These calculated values have been blurred a little, so none is exact

When the oxygen–germanium complex (O_i–Ge_La) in hexagonal La2O3 (space group P-3m1, no. 164) is calculated with approximate HSE06 hybrid DFT, the binding energy (positive if bound) for Ge_La¹⁺ + O_i¹⁺ → (Ge_La–O_i)²⁺ is 0.25 eV.

When As on Si's site next to C on Si's site in alpha-quartz SiO2 (space group P3221) is calculated with approximate HSE06 hybrid DFT, the binding energy (positive if bound) for As_Si¹⁺ + C_Si⁰ → (As_Si–C_Si)¹⁺ is 0.5 eV.

When the niobium–lutetium complex (NbHf–LuHf) in m-HfO2 is calculated with approximate HSE06 hybrid DFT, the binding energy (positive if bound) for Lu_Hf¹⁻ + Nb_Hf¹⁺ → (Lu_Hf–Nb_Hf)⁰ is 0.19 eV.

When O on As's site next to a vacancy of Ga in zinc-blende GaAs (space group F-43m) is calculated with approximate HSE06 hybrid DFT (remark: v_Ga can rearrange into a lower defect), the binding energy (positive if bound) for O_As¹⁺ + V_Ga³⁻ → (O_As–V_Ga)²⁻ is 1.98 eV.